Predictions of a model fitted to DFT for materials that may not exist (not calculations)

* bcc zinc, tellurium dissolved at low concentration: ML-r2SCAN meta-GGA ΔH<sub>sol</sub> (elemental solute reference) 1.18 eV